Output of a DFT surrogate:

At the ML-r2SCAN level, Sr8Ni8Ce7Ru8AsO48 (P1) shows an E_coh of 5.6 eV per atom. At the ML-r2SCAN level, ClF6Rb (R-3) shows an E_coh of 2.2 eV per atom.